# Values estimated by a neural network for possibly hypothetical materials

ML-r2SCAN on a learned potential's paths gives Co vacancy migration in Co in P63/mmc, hexagonal (path: the easiest) a migration barrier of 0.76 eV. ML-HSE06 on a learned potential's paths gives Ba vacancy migration in BaZrO3 in Pnma, orthorhombic (ion charge: 2, path: the easiest) a migration barrier of 3.52 eV. ML-r2SCAN on a learned potential's paths gives C vacancy migration in LaMnCoC2 in I-4m2, tetragonal (path: the easiest) a migration barrier of 2.68 eV. ML-r2SCAN on a learned potential's paths gives O vacancy migration in Ba2PbO4 in I4/mmm, tetragonal (ion charge: -2, path: the easiest) a migration barrier of 0.57 eV. ML-r2SCAN on a learned potential's paths predicts that In hopping between interstitial positions in GaInP2 in P-4m2, tetragonal (ion charge: 3, path: the easiest) has a migration barrier of 0.83 eV. ML-HSE06 on a learned potential's paths gives Ag hopping between interstitial positions in AgInS2 in I-42d, tetragonal (ion charge: 1, path: the easiest) a migration barrier of 0.06 eV. ML-HSE06 on a learned potential's paths predicts that Cd vacancy migration in Cd3Nd2O6 in I4/mmm, tetragonal (ion charge: 2, path: the easiest) has a migration barrier of 0.72 eV. ML-r2SCAN on a learned potential's paths gives Pa hopping between interstitial positions in CsPaAs2 in P-3m1, trigonal (ion charge: 3, path: the easiest) a migration barrier of 1.10 eV. ML-r2SCAN on a learned potential's paths predicts that O hopping between interstitial positions in LiAlO2 in P41212, tetragonal (path: the easiest) has a migration barrier of 0.77 eV. ML-r2SCAN+U on a learned potential's paths gives Ba migration by the vacancy mechanism in BaTaVO6 in P21 (charge: 2, path: the easiest) a migration barrier of 1.97 eV. ML-r2SCAN on a learned potential's paths predicts that O vacancy migration in Ba4PdO in Cmcm, orthorhombic (path: the easiest) has a migration barrier of 1.63 eV. ML-r2SCAN on a learned potential's paths predicts that K hopping between interstitial positions in K2Sc2HfS6 in I-43d, cubic (ion charge: 1, path: the easiest) has a migration barrier of 0.41 eV. ML-HSE06 on a learned potential's paths gives Mg hopping between interstitial positions in MgSiGa2 in P21/c, monoclinic (path: the easiest) a migration barrier of 0.31 eV. ML-r2SCAN on a learned potential's paths gives Te vacancy migration in Sn4SbTe3 in R-3m, rhombohedral (path: the easiest) a migration barrier of 1.10 eV. ML-HSE06 on a learned potential's paths predicts that S hopping between interstitial positions in PbLu2S4 in Pnma, orthorhombic (path: the easiest) has a migration barrier of 0.72 eV. ML-r2SCAN on a learned potential's paths predicts that Ag vacancy migration in AgAlSe2 in I-42d, tetragonal (ion charge: 1, path: the easiest) has a migration barrier of 0.41 eV. ML-r2SCAN+U on a learned potential's paths gives O vacancy migration in K5Li2Tl3C5O15 in C2/c, monoclinic (ion charge: -2, path: the easiest) a migration barrier of 0.52 eV. ML-r2SCAN on a learned potential's paths gives Al vacancy migration in NiAl2 in Fm-3m, cubic (path: the easiest) a migration barrier of 1.02 eV. ML-r2SCAN on a learned potential's paths gives B vacancy migration in Mn2B7 in Pbam, orthorhombic (path: the easiest) a migration barrier of 1.01 eV. ML-r2SCAN+rVV10 on a learned potential's paths predicts that Mn vacancy migration in Ag8MnSe6 in Pmn21, orthorhombic (path: the easiest) has a migration barrier of 0.89 eV. ML-HSE06 on a learned potential's paths predicts that O migration by the vacancy mechanism in Mg7NiO8 in P4/mmm (charge: -2, path: the easiest) has a migration barrier of 2.44 eV. ML-HSE06 on a learned potential's paths predicts that In vacancy migration in epsilon-In2S3 (ion charge: 3, path: the easiest) has a migration barrier of 1.13 eV. ML-r2SCAN on a learned potential's paths predicts that N hopping between interstitial positions in YSc2HfN4 in P4/mmm, tetragonal (path: the easiest) has a migration barrier of 1.26 eV. ML-HSE06 on a learned potential's paths predicts that O vacancy migration in SmAcBe2O5 in I-42m, tetragonal (ion charge: -2, path: the easiest) has a migration barrier of 0.43 eV.